README: all listed values are machine-learned estimates of what the stated method would give and should not be cited as calculations or measurements. Some random noise has been added.

The ML-estimated r2SCAN value of the segregation energy (negative when the best interface site is more stable than a site inside the semiconductor) for the Cr interstitial at the boundary between SiGe(110) and a film of LaGe (remark: an idealized interface) is -0.9 eV.
Based on ML-estimated HSE06, the pairwise binding energy for the nearest-neighbour configuration of substitutional P on the O site and an interstitial Cu atom in polar orthorhombic HfO2 (remark: all defects neutral) is estimated at 3.7 eV.
The entry for Cu(001) in contact with shcherbinaite-type V2O5(001) across an interface containing Cr at an areal density of 13.9 nm^-2 (remark: this method failed a lab check: a work of adhesion's change between two substrates) records the ML-estimated r2SCAN+rVV10 work of separation (relaxed separated slabs minus the joined interface, per unit area, with the impurity on its preferred side) as 3.0 J/m².
The interfacial work of separation that ML-estimated r2SCAN assigns to Ir(111) bonded to orthorhombic perovskite-type CaSnO3(001) with Mg at an areal density of 11.2 nm^-2 in between (remark: not checked against measurements) is about 2.7 J/m2.
ML-estimated HSE06 puts the sequential binding energy (energy with which the preformed neutral cluster holds one further neutral interstitial) for Si (Fd-3m) containing the Ag_i defect attached to a cluster of three Bi substituted next to a vacancy at 1.62 eV.
